Estimated by a model fitted to DFT

the yttrium disilicide (11-20) (P6/mmm)/YGe (001) (Cmcm) interface was studied in surrogate r²SCAN+rVV10, where its work per unit area to separate the interface into two free surfaces equals 1.48 J/m2.